Surrogate-model predictions for known or invented materials (not calculations):

Task: estimate the ML-r2SCAN result for WP2 on ZnO(10-10).
Answer: interfacial energy σ 1.57 J m-2

Q: What does ML-r2SCAN give for Be4B on 6H-SiC(0001)?
A: The interfacial energy σ is 1.90 J m-2.

Q: What does ML-r2SCAN give for an YGa₆/β-Ga₂O₃ (2̄01) Schottky junction?
A: The interfacial energy σ is -0.39 J m-2.

Task: estimate the ML-r2SCAN result for a TiB/β-Ga₂O₃ (100) Schottky junction.
Answer: interfacial energy σ -1.53 J m-2

Task: estimate the ML-r2SCAN result for a Cu₂Sb/CdS (0001̄) Schottky junction.
Answer: interfacial energy σ 0.42 J m-2

Task: estimate the ML-r2SCAN result for NbB on ZnTe(110).
Answer: interfacial energy σ 1.71 J m-2

Task: estimate the ML-r2SCAN result for an IrTe₂/CdZnTe₂ (001) Schottky junction.
Answer: interfacial energy σ 0.73 J m-2

Task: estimate the ML-r2SCAN result for Pt2Te3 on β-Ga2O3(001).
Answer: interfacial energy σ 1.54 J m-2

Task: estimate the ML-r2SCAN result for a MgRh/Ga₂AsSb (110) Schottky junction.
Answer: interfacial energy σ -0.03 J m-2

Task: estimate the ML-r2SCAN result for MoB on CdZnTe2(110).
Answer: interfacial energy σ 1.86 J m-2

Q: What does ML-r2SCAN give for a Pt/AlAs (110) Schottky junction?
A: The interfacial energy σ is -1.72 J m-2.

Q: What does ML-r2SCAN give for La4Rh3 on Cd2SeTe(110)?
A: The interfacial energy σ is -1.49 J m-2.

Q: What does ML-r2SCAN give for VRh3 on InAlAs2(110)?
A: The interfacial energy σ is 0.49 J m-2.

Q: What does ML-r2SCAN give for an YIn₃/O-terminated diamond (001) Schottky junction?
A: The interfacial energy σ is -4.15 J m-2.

Task: estimate the ML-r2SCAN result for a RhGe/O-terminated diamond (110) Schottky junction.
Answer: interfacial energy σ 1.26 J m-2

Task: estimate the ML-r2SCAN result for a MgAg/Si (110) Schottky junction, with N segregated at the interface.
Answer: interfacial energy σ 0.50 J m-2

Q: What does ML-r2SCAN give for a ZrIr₃/AlGaN₂ (101̄0) Schottky junction?
A: The interfacial energy σ is 1.69 J m-2.

Q: What does ML-r2SCAN give for a ScB₂/CdS (0001) Schottky junction?
A: The interfacial energy σ is -0.53 J m-2.

Q: What does ML-r2SCAN give for Au5Sn on 3C-SiC(001)?
A: The interfacial energy σ is 0.86 J m-2.

Q: What does ML-r2SCAN give for a HfPt₃/CdTe (001) Schottky junction?
A: The interfacial energy σ is 1.23 J m-2.

Task: estimate the ML-r2SCAN result for a LuSi/GaAs (110) Schottky junction.
Answer: interfacial energy σ -0.28 J m-2

Task: estimate the ML-r2SCAN result for ScCo on Cd2SeTe(001).
Answer: interfacial energy σ -0.27 J m-2

Task: estimate the ML-r2SCAN result for a V₂C/CdZnTe₂ (001) Schottky junction.
Answer: interfacial energy σ 1.53 J m-2

Task: estimate the ML-r2SCAN result for a Zr₃Ir/AlSb (110) Schottky junction.
Answer: interfacial energy σ 0.11 J m-2